Surrogate-model predictions

Compound	Functional	Remark	Work of separation W_sep [J/m²]
Pt(110)/β-W(110) interface	ML-predicted r2SCAN+rVV10	-	6
P63/mmc Tm(0001) on Fm-3m TaN(100)	ML-predicted r2SCAN+rVV10	-	3
P63/mmc MoTe2(0001) on I4/mmm Ba2SnO4(001)	ML-predicted r2SCAN+rVV10	-	0.4
Ni3S2(10-11)/Cu2CdGeTe4(001) interface	ML-predicted r2SCAN+rVV10	this method failed a lab check: work of separation	0.6
Y2BiO2(001)/YI3(0001) interface	ML-predicted r2SCAN+rVV10	this method failed a lab check: work of separation	0.7
Pm-3m TiRu(100) on P6/mmm CoSn(10-10)	ML-predicted r2SCAN+rVV10	-	3.8
P63/mmc Ru(0001) on P42/mnm TaO2(110)	ML-predicted r2SCAN+rVV10	-	2.2
NiSi3P4(100)/SrSe(100) interface	ML-predicted r2SCAN+rVV10	-	0.3
Al2SiO5(001)/Zr(0001) interface	ML-predicted r2SCAN+rVV10	this method failed a lab check: a work of adhesion's change between two substrates	2
YPt3(100)/PtGeSe(010) interface	ML-predicted r2SCAN+rVV10	this method failed a lab check: work of separation	2.3
Hf3Ge2(110)/Nb5Ge3(110) interface	ML-predicted r2SCAN+rVV10	-	4
Cr3C2(100)/SiS2(010) interface	ML-predicted r2SCAN+rVV10	this method failed a lab check: work of separation	1.6